Estimated by a model fitted to DFT

compound, theory, remark, work of separation [J/m²]
R-3m B13C2(01-15) on F-43m ZnS(110), surrogate r2SCAN+rVV10, this method failed a lab check: work of separation, 1.47